A machine-learned model estimated all of the following values to approximate the stated functional; they are not calculations or measurements. Some random noise has been added.

Note on the Mn_Ge–Hf_Ge center in diamond-cubic Ge (Fd-3m): binding energy (neutral defects, isolated defects minus complex) with surrogate hybrid DFT (HSE06) is 1.4 eV.
This section concerns the Ho$_{0.7}$Si$_{0.3}$O$_{1.41}$N$_{0.16}$/Ge(001) interface with substitutional Se on the Ge site (remark: an idealized interface; a learned potential made the glass), whose interfacial segregation energy (energy at the preferred interface site, taking the semiconductor interior as zero) in surrogate DFT (r2SCAN) is -1.5 eV.
For the V_Te defect directly beside As occupying one Te site in ML MoTe$_2$ (remark: all defects neutral), the surrogate hybrid DFT (HSE06) pair binding energy is 0.7 eV.
Evaluating the binding energy for neutral defects (positive means attraction) for a Ta_{La}-S_{i} pair in rhombohedral LaAlO3 (R-3c, no. 167) with surrogate hybrid DFT (HSE06) gives about 6.4 eV.
If surrogate r2SCAN+rVV10 is used for an overlayer of Fe(110) on Al-terminated LiAlO$_2$(101) with 7.2 atoms/nm² of N at the buried interface (remark: this method failed a lab check: a work of adhesion's change between two substrates), the resulting work of separation (relaxed, with the impurity staying on whichever surface gives the lower energy) is 1.3 J/m2.
Our surrogate DFT (r2SCAN) estimate of the relaxed work of separation for Cu(111) in contact with baddeleyite-structured HfO$_2$(111) across an interface containing Mn at an areal density of 12.3 nm^-2 (remark: not checked against measurements) is 2.0 J/m2.
This section concerns a Li–Ni defect pair (Li_Ge–Ni_Ge) in Ge, whose binding energy of the complex (positive if bound) for neutral defects in surrogate hybrid DFT (HSE06) is about 0.8 eV.
Entry for a film of Au(111) on BaO-terminated BaZrO$_3$(001) with F at 4.5 atoms per nm² at the interface (remark: not checked against measurements): surrogate DFT (r2SCAN) relaxed separation work (lower of the values for leaving the impurity on the film or on the substrate) = 0.0 J/m2.
For the E_bind (neutral defects, positive = bound) for the La–Ti complex (La(Zn)–Tiᵢ) in zinc-blende ZnS (F-43m), the surrogate hybrid DFT (HSE06) value is 0.4 eV.
If surrogate hybrid DFT (HSE06) is used for the TeSe3V cluster in Ge, the resulting full dissociation energy (cost of separating the cluster into a vacancy and individual dopants, all neutral) is 8.6 eV.
The surrogate r2SCAN+rVV10 functional places the impurity-modified work of separation for a layer of Ru(0001) on a substrate of β-silicon nitride-structured Si$_3$N$_4$(10$\bar{1}$0) with 5.7e14 atoms/cm² of O sandwiched between them (remark: this method failed its lab check) at 2.03 J/m2.
Property: segregation energy (negative when the best interface site is more stable than a site inside the semiconductor); system: Be substituting for Si at the interface that SiGe(110) forms with K (remark: an idealized interface); surrogate DFT (r2SCAN) value: -1.1 eV.
If you need the binding energy (positive if they attract) (between neutral defects) for Cd replacing Sn adjacent to Hf in an interstitial position in rutile SnO2, surrogate hybrid DFT (HSE06) gives 5.1 eV.
